* Ba-Pd-Zn-Ga compound BaPdZnGa₂ (I4̄m2): ML-r²SCAN ε1 at 633 nm -8.0